Estimated by a model fitted to DFT

o-HfO2 (Pca21), first-neighbour pair formed by an extra Cr atom between lattice sites and substitutional Hf on the O site by ML-HSE06 -> binding energy (positive if they attract) (Hf_O(+4) + Cr_i(+2) → Hf_O–Cr_i(+6)) -0.32 eV